Values estimated by a neural network for possibly hypothetical materials:

| formula | symmetry | theory | predicted band gap [eV] |
|---|---|---|---|
| orthorhombic MgCdSb4 | C2221 | ML-HSE06 hybrid DFT | 0.97 |
| triclinic Sc3Sn2F17 | P-1 | ML-HSE06 hybrid DFT | 7.63 |